Machine-learning estimates, not calculations

Q: What does surrogate DFT-HSE06 give for Zr hopping between interstitial positions in θ-Al2O3 (C2/m) (net charge 0)?
A: The migration barrier is 0.95 eV.

Task: estimate the ML-estimated DFT-HSE06 result for Ge on Ga's site next to S on As's site in zinc-blende GaAs (F-43m) (remark: shallow levels aren't counted).
Answer: trap depth Ec − Et (+2/0) 0.42 eV

Task: estimate the ML-estimated DFT-r2SCAN result for Cd hopping between interstitial positions in ordered zincblende InGaAs2 (P-4m2) (doubly positive).
Answer: migration barrier 0.5 eV

Q: What does ML-predicted DFT-HSE06 give for the Ca_Ga–Sc_Ga pair in β-Ga2O3 (C2/m) (remark: shallow levels aren't counted)?
A: The trap level Et − Ev (+1/0) is 0.5 eV.

Task: estimate the ML-DFT-HSE06 result for Zr on Ga's site next to interstitial Li in wurtzite GaN (P63mc).
Answer: E_bind for EF at midgap (energy cost of separating the pair) -0.37 eV

Task: estimate the ML-estimated DFT-HSE06 result for B on Ga's site next to Li on Ga's site in zinc-blende GaP (F-43m) (remark: shallow levels aren't counted).
Answer: trap level Et − Ev (−1/−2) 0.65 eV

Q: What does surrogate DFT-r2SCAN give for Cl migration by the vacancy mechanism in MgO (Fm-3m) (rock-salt, on O's site, paired with a vacancy of O, charge +3)?
A: The migration barrier is 2.33 eV.

Task: estimate the ML-DFT-HSE06 result for the Al_Ge–S_O pair in hexagonal GeO2.
Answer: E_bind for Al_Ge^0 + S_O^+1 → (Al_Ge–S_O)^+1 (energy cost of separating the pair) 2.09 eV

Task: estimate the ML-predicted DFT-HSE06 result for the S_Si–Cr_i pair in Si.
Answer: E_bind for S_Si^0 + Cr_i^+1 → (S_Si–Cr_i)^+1 (energy cost of separating the pair) 1.23 eV

Q: What does surrogate DFT-HSE06 give for the Cl_N–V_N pair in h-BN (P63/mmc)?
A: The E_bind for Cl_N^0 + V_N^-1 → (Cl_N–V_N)^-1 (energy cost of separating the pair) is 1.71 eV.

Q: What does estimated DFT-HSE06 give for the In_Zr–La_Zr pair in monoclinic ZrO2 (P21/c)?
A: The E_bind for In_Zr^0 + La_Zr^0 → (In_Zr–La_Zr)^0 (energy cost of separating the pair) is 1.27 eV.

Q: What does ML-DFT-r2SCAN give for Mn migration by the interstitial mechanism in SiGe (F-43m) (ordered zinc-blende, charge +2)?
A: The migration barrier is 0.69 eV.

Q: What does ML-predicted DFT-HSE06 give for the Li_i–N_i pair in 4H-SiC?
A: The E_bind for Li_i^+1 + N_i^0 → (Li_i–N_i)^+1 (energy cost of separating the pair) is 0.97 eV.

Q: What does surrogate DFT-HSE06 give for the Ge_Si–N_Si pair in β-Si3N4 (remark: shallow levels aren't counted)?
A: The trap level Et − Ev (+2/+1) is 0.11 eV.

Task: estimate the estimated DFT-HSE06 result for the Be_Zr–Ti_Hf pair in HfZrO4 (hafnium zirconium oxide) (Pc) (ordered alloy) (remark: shallow levels aren't counted).
Answer: trap level Et − Ev (−2/−3) 4.12 eV

Q: What does surrogate DFT-r2SCAN give for vacancy-assisted diffusion of substitutional N on Te sites in CdTe (cadmium telluride) (singly positive)?
A: The migration barrier is 1.5 eV.

Q: What does surrogate DFT-HSE06 give for Mo on W's site next to Sn on W's site in 2H-WS2 (P63/mmc)?
A: The E_bind for EF at the CBM (energy cost of separating the pair) is -0.2 eV.

Task: estimate the surrogate DFT-HSE06 result for the As_N–Ca_Al pair in AlN (aluminum nitride) (remark: shallow levels aren't counted).
Answer: trap level Et − Ev (+4/+3) 0.5 eV

Task: estimate the ML-DFT-HSE06 result for the F_O–Co_i pair in monoclinic HfO2 (remark: shallow levels aren't counted).
Answer: trap level Et − Ev (+3/+2) 2.48 eV

Task: estimate the surrogate DFT-HSE06 result for the N_O–K_i pair in cubic Y2O3 (remark: shallow levels aren't counted).
Answer: trap depth Ec − Et (+3/+1) 4.14 eV

Q: What does surrogate DFT-HSE06 give for interstitial F next to interstitial Mn in C (Fd-3m) (remark: shallow levels aren't counted)?
A: The trap level Et − Ev (0/−1) is 5.03 eV.

Task: estimate the estimated DFT-HSE06 result for N hopping between interstitial positions in AlAs (aluminum arsenide) (doubly negative).
Answer: migration barrier 1.54 eV

Q: What does ML-predicted DFT-HSE06 give for the Cd_B–P_As pair in zincblende BAs (remark: shallow levels aren't counted)?
A: The trap depth Ec − Et (+1/0) is 1.77 eV.

Q: What does estimated DFT-HSE06 give for the Br_O–Cd_In pair in InGaZnO4 (indium gallium zinc oxide) (P2/m) (ordered alloy)?
A: The E_bind for neutral defects (energy cost of separating the pair) is 3.09 eV.